# Values estimated by a neural network (not first-principles results)

[ML-r2SCAN+rVV10 shifted to the HSE06 gap] Ag3AsI2F6 (C2/m): predicted onset–gap separation (E_onset − E_gap) = 0.748 eV
[ML-r2SCAN+rVV10 shifted to the HSE06 gap] Ca4N2AtBr (C2, monoclinic): predicted onset–gap separation (E_onset − E_gap) = 0.094 eV
[ML-r2SCAN shifted to the HSE06 gap] Mg12Sr2Ge7 (Pmma, orthorhombic): predicted onset–gap separation (E_onset − E_gap) = 0.519 eV
[ML-r2SCAN+rVV10 shifted to the HSE06 gap] (NH4)2MoO4 (C2/m): predicted onset–gap separation (E_onset − E_gap) = 0.113 eV